A fitted model's guesses (not first-principles results)

We ran ML-r2SCAN+rVV10 on ordered Ba0.75Ca0.25S (space group P4/mmm) and found that its electron effective mass is 0.47 m_e.
When C10H10Na2O8S2 (space group R32) is calculated with ML-r2SCAN+rVV10, the electron effective mass is 4.5 m_e.